Properties predicted by machine learning for possibly hypothetical materials (not calculations)

Q: What does ML-r²SCAN+U give for LaAl2Rh3O9 in P63/mmc?
A: The formation energy is -2.25 eV/atom.